Rough figures, taken from calculations and perturbed at random

approximate HSE06 gives the nearest-neighbour pair of substitutional La on the Hf site and N substituting for O in monoclinic HfO2 a fixed-charge binding energy for La_Hf(-1) + N_O(-1) → La_Hf–N_O(-2) of -0.74 eV.